Machine-learning estimates for materials that may not exist (not calculations)

- K₂PtS₆H₆ (P3̄, No. 147): ML-r²SCAN+rVV10 mean electron effective mass 1.08 electron masses
- VTaSr₂O₆ (I4/m, No. 87): ML-r²SCAN+U mean electron effective mass 0.81 electron masses
- GaZn₂SbN₄ (P1̄, No. 2): ML-DFT (r2SCAN) mean electron effective mass 0.144 electron masses
- C₁₀H₁₀Cl₂N₆O (P1̄, No. 2): ML-r²SCAN+rVV10 mean electron effective mass 6.7 electron masses
- CoF₄ (R3̄m, No. 166): ML-r²SCAN+U mean electron effective mass 13.7 electron masses
- PdAs2O6 (P-31m): ML-DFT (r2SCAN) mean electron effective mass 4.3 electron masses
- CuAgCaCl₄ (C2/m, No. 12): ML-DFT (r2SCAN) mean electron effective mass 0.46 electron masses
- AlFeRbCl₆ (Cm, No. 8): ML-DFT (r2SCAN) mean electron effective mass 24.8 electron masses
- CuBaCl₄ (Cmc2₁, No. 36): ML-r²SCAN+rVV10 mean electron effective mass 5.0 electron masses
- CsPaAl9Sb14 (I-4): ML-r²SCAN+rVV10 mean electron effective mass 1.37 electron masses
- HfMgY₂O₆ (R3̄, No. 148): ML-DFT (r2SCAN) mean electron effective mass 1.97 electron masses
- SrTiP₂O₈ (P3̄m1, No. 164): ML-DFT (r2SCAN) mean electron effective mass 1.42 electron masses
- NiBr₂N₆H₆Ir₄ (C2/c, No. 15): ML-r²SCAN+rVV10 mean electron effective mass 1.61 electron masses
- Os₇H₁₂P₆ (C2/m, No. 12): ML-r²SCAN+rVV10 mean electron effective mass 0.93 electron masses
- SrSO₄ (I4₁/a, No. 88): ML-DFT (r2SCAN) mean electron effective mass 0.54 electron masses
- ThAgLi₂Cl₈ (P1̄, No. 2): ML-r²SCAN+rVV10 mean electron effective mass 8.7 electron masses
- Cs₂Se₃S (P2₁/c, No. 14): ML-r²SCAN+rVV10 mean electron effective mass 1.28 electron masses
- VK₆P₃O (P2₁3, No. 198): ML-r²SCAN+rVV10 mean electron effective mass 5.4 electron masses
- SbSeO₄F₃ (P2₁3, No. 198): ML-r²SCAN+rVV10 mean electron effective mass 0.65 electron masses
- orthorhombic W₃Al₂O₁₂: ML-DFT (r2SCAN) mean electron effective mass 7.9 electron masses
- Mo₂LaSbO₉ (P3̄1c, No. 163): ML-DFT (r2SCAN) mean electron effective mass 2.9 electron masses
- Mg2ZnCuGe2O8 (P42/mmc): ML-r²SCAN+U mean electron effective mass 5.5 electron masses
- CuNiTe₂O₈ (P2₁/c, No. 14): ML-r²SCAN+U mean electron effective mass 0.67 electron masses
- Sn₃CdZnO₈ (P6₃mc, No. 186): ML-DFT (r2SCAN) mean electron effective mass 0.239 electron masses
- TmYSiS₅ (P3, No. 143): ML-DFT (r2SCAN) mean electron effective mass 1.01 electron masses
- SnMn₂BiO₆ (P1, No. 1): ML-r²SCAN+U mean electron effective mass 1.85 electron masses
- CoSbSe (P2₁/c, No. 14): ML-DFT (r2SCAN) mean electron effective mass 1.45 electron masses
- Tb6Mg3Po4Se8 (R3): ML-DFT (r2SCAN) mean electron effective mass 0.73 electron masses
- CaSr₂BaO₄ (P2₁, No. 4): ML-DFT (r2SCAN) mean electron effective mass 0.63 electron masses
- PtSr₂O₄ (Cmmm, No. 65): ML-DFT (r2SCAN) mean electron effective mass 1.46 electron masses
- RbTaCl6 (C2/c): ML-r²SCAN+rVV10 mean electron effective mass 3.8 electron masses
- Al₅CuTe₈ (Pnma, No. 62): ML-r²SCAN+rVV10 mean electron effective mass 0.46 electron masses